Estimated by a model fitted to DFT

formula & method & remark & work of separation [J/m²] \\
\hline
marcasite-type NiSb$_{2}$(110) on top of cubic NaCl(100) & estimated r2SCAN+rVV10 & this method failed a lab check: work of separation & 0.27 \\
cubic ZrN(100) on top of hexagonal Hf$_{2}$S(10$\bar{1}$2) & estimated r2SCAN+rVV10 & - & 3.17 \\
tetragonal AgInSe$_{2}$(110) on top of cubic ZnTe(110) & estimated r2SCAN+rVV10 & - & 0.88 \\
Ca(001)/TiB(210) & estimated r2SCAN+rVV10 & this method has passed no lab check, and failed one on pairs that react & 2.04 \\
α-Ga(100) on top of hexagonal MoSe$_{2}$(0001) & estimated r2SCAN+rVV10 & this method failed a lab check: work of separation & 0.43 \\
cubic La(111) on top of orthorhombic CaZrO$_{3}$(100) & estimated r2SCAN+rVV10 & this method failed a lab check: work of separation & 1.69 \\
tetragonal Pt$_{2}$Si(100) on top of tetragonal Si$_{3}$Ge(110) [diamond structure (100)] & estimated r2SCAN+rVV10 & this method failed a lab check: work of separation & 2.59 \\
P63/mmc TaS2(0001) on Imma MgB7(001) & estimated r2SCAN+rVV10 & this method failed a lab check: work of separation & 1.39 \\
tetragonal InBi(102) on top of tetragonal GeO$_{2}$(110) & estimated r2SCAN+rVV10 & this method failed a lab check: work of separation & 0.59 \\
P4/nmm LiOH(001) on R-3m RbErO2(0001) & estimated r2SCAN+rVV10 & - & 0.16 \\
cubic LuPd(100) on top of cubic ZrRu(100) & estimated r2SCAN+rVV10 & - & 5.63 \\
I4/mcm TiSb2(112) on P42/mnm ZnF2(101) & estimated r2SCAN+rVV10 & this method failed a lab check: work of separation & 1.17 \\
monoclinic In$_{2}$Ge$_{2}$O$_{7}$(010) on top of rhombohedral AgInO$_{2}$(01$\bar{1}$2) & estimated r2SCAN+rVV10 & - & 1.42 \\
tetragonal Bi$_{2}$O$_{2}$Te(112) on top of hexagonal InGaO$_{3}$(0001) & estimated r2SCAN+rVV10 & - & 0.9 \\
monoclinic Pt$_{3}$Si(11$\bar{1}$) on top of delafossite PtCoO$_{2}$(01$\bar{1}$2) & estimated r2SCAN+rVV10 & - & 2.23 \\
P63/m Nb3Se4(10-10) on Fm-3m CsH(100) & estimated r2SCAN+rVV10 & this method failed a lab check: work of separation & 1.02 \\
tetragonal CuAl$_{2}$(110) on top of orthorhombic CrB(021) & estimated r2SCAN+rVV10 & - & 4.65 \\
I4/m Ti5Te4(110) on Pnma Ni2Ge(100) & estimated r2SCAN+rVV10 & - & 1.66 \\
tetragonal MnPd(001) on top of cubic YPt$_{3}$(100) & estimated r2SCAN+rVV10 & - & 5.17 \\
orthorhombic IrGe (001)/hexagonal BaNiO3 (10-10) & estimated r2SCAN+rVV10 & this method failed a lab check: work of separation & 1.29 \\
P63/mmc Cd(0001) on P-3c1 Mg4Nb2O9(0001) & estimated r2SCAN+rVV10 & this method failed a lab check: work of separation & 0.56 \\
Im-3m Nb(110) on Pnma PtGe(101) & estimated r2SCAN+rVV10 & - & 4.02 \\
F-43m BeS(100) on P41212 SiO2(001) & estimated r2SCAN+rVV10 & - & 2.94 \\
3C-Ag(111) on top of tetragonal SnF$_{4}$(001) & estimated r2SCAN+rVV10 & this method failed a lab check: work of separation & 0.43 \\